Within ML-DFT (r2SCAN), La2RuRh3B4 (space group P-4m2) is found to have an imaginary part of the interband dielectric function at 5 eV of 9.1.